Estimates for ideal, clean interfaces

According to ML-estimated r2SCAN+rVV10, a tetragonal TaMoN(001)/cubic PbS(100) stack (remark: this method failed a lab check: work of separation) has a work of separation W_sep of 1.4 J/m².
According to ML-estimated r2SCAN+rVV10, P42/mnm IrO2(100) on P-6m2 MoP(10-11) has a work of separation W_sep of 3.5 J/m².
According to ML-estimated r2SCAN+rVV10, Pm-3m LaAlO3(110) on Fm-3m Na2Se(110) has a work of separation W_sep of 0.8 J/m².
According to ML-estimated r2SCAN+rVV10, the Ir(001)/Ta-ended 211 MAX-structured Ta₂AlC(0001) interface (remark: this method has passed no lab check, and failed one on pairs that react) has a work of separation W_sep of 7.1 J/m².
At the ML-estimated r2SCAN+rVV10 level, Pm-3m Ti3AlC(100) on Fm-3m YSe(100) shows a work of separation W_sep of 2.3 J/m².
According to ML-estimated r2SCAN+rVV10, a hexagonal BaAg₅(112̄1)/cubic Nb₃Au(100) stack has a work of separation W_sep of 2.5 J/m².
According to ML-estimated r2SCAN+rVV10, a cubic InAs(100)/tetragonal Ba₃In₂O₆(001) stack has a work of separation W_sep of 0.9 J/m².
At the ML-estimated r2SCAN+rVV10 level, a TaN(112̄0) [P6̄2m]/cubic LaCd(100) stack shows a work of separation W_sep of 3.3 J/m².
According to ML-estimated r2SCAN+rVV10, a hexagonal Be(101̄1)/orthorhombic CoB(210) stack has a work of separation W_sep of 4.1 J/m².